Approximate values from a learned model for known or invented materials

cubic SnCF8 (#217)
functional: ML-r2SCAN+rVV10
remark: without LO-TO splitting
highest phonon wavenumber at q = 0 (without LO–TO splitting): 1275 cm⁻¹

monoclinic YMgSiO4(OH) (#14)
functional: ML-r2SCAN
G: 73 GPa

Pd(111)/ML MoS2 junction
functional: ML-r2SCAN+rVV10 with HSE06 band edges
remark: this method failed a lab check
n-SBH: 0.9 eV

HoVO4 (I41/a), (100) surface
functional: ML-r2SCAN
remark: 4f levels left out
VBM depth below vacuum: 7.5 eV

hexagonal ordered Cs0.5K0.5SbTeS (#188)
functional: ML-HSE06
estimated band gap: 1.3 eV

fcc Al(100) on SiO2(001) [P41212]
functional: ML-r2SCAN+rVV10 with HSE06 band edges
remark: this method failed a lab check
n-SBH: 2.8 eV

Zn0.25Cd0.75Se/Al0.25Ga0.75As0.0625Sb0.9375 on InP(110)
functional: ML-HSE06+SOC
remark: this method failed a lab check
conduction band lineup (second layer measured from the first layer): 0.7 eV

Ti-terminated 211 MAX-structured Ti2AlC(0001) covered by Re(0001)
functional: ML-r2SCAN+rVV10
remark: this method failed a lab check
separation work: 5.5 J/m^2

PbTh6HfO16 (Pbcn)
functional: ML-r2SCAN
clamped-ion dielectric permittivity ε(∞): 4.8

Ag2Zr(SeO3)2F2 (Cmce), Nb on Zr's site
functional: ML-r2SCAN with HSE06 band edges
remark: further charges may be stable
(1+/0) level relative to the valence band maximum: 2.0 eV

Si1−xGex (x = 0.875)/Si1−xGex (x = 0.375) heterojunction, coherently strained to (001)-oriented Si
functional: ML-HSE06+SOC
remark: this method failed a lab check
conduction band lineup (second layer measured from the first layer): -0.2 eV

monoclinic Y4Mg7Pd6 (#12)
functional: ML-r2SCAN
plasma frequency: 3.5 eV

VZn3 on CdS(10-10)
functional: ML-r2SCAN
energy per unit interface area: 0.7 J/m^2

WIr on GaN(0001)
functional: ML-r2SCAN with HSE06 band edges
remark: this method failed a lab check
n-SBH: 1.4 eV

rhombohedral KPrO2(10-14) with a trigonal MgBr2(0001) overlayer
functional: ML-r2SCAN+rVV10 with HSE06 band edges
remark: 4f levels left out
valence band lineup (film measured from the substrate): -3.1 eV

tetragonal K5RbLa3S3Cl9 (#81)
functional: ML-r2SCAN+rVV10
remark: without LO-TO splitting
highest phonon wavenumber at q = 0 (without LO–TO splitting): 280 cm⁻¹